# Neural-network predictions for possibly hypothetical materials

We ran ML-DFT-r2SCAN on Pd4Zn7Ag [#164] and found that its plasma energy ħω_p (r2SCAN) is 6.88 eV. We ran ML-DFT-r2SCAN on AlRhMn2C [#123] and found that its ωp is 3.05 eV. When Ru2NbHf [#123] is calculated with ML-DFT-r2SCAN, the ωp is 4.83 eV. When Cu2MgLaSi2 [#164] is calculated with ML-DFT-r2SCAN, the ωp is 4.43 eV. We ran ML-DFT-r2SCAN on Cr2MnGeN [P21/c] and found that its ωp is 2.10 eV. When Ba2Sn3Au2 [C2/m] is calculated with ML-DFT-r2SCAN, the ωp is 3.58 eV. When Ca2ScAl [Fm-3m] is calculated with ML-DFT-r2SCAN, the ωp is 2.53 eV. We ran ML-DFT-r2SCAN on RhPt5Ga2Mg [#139] and found that its ωp is 4.43 eV.